Surrogate-model predictions

Crystal; Space group; Case; Functional; Result
3C-GaP; -; nearest-neighbor pair of Ge at a Ga site and Ge replacing a Ga atom; ML-predicted HSE06; binding energy for E_F pinned at the valence band's top -0.33 eV
wurtzite ZnO; P63mc; Si_Zn-Te_O complex; ML-predicted HSE06; binding energy (positive if they attract) (Si_Zn(+2) + Te_O(0) → Si_Zn–Te_O(+2)) -0.13 eV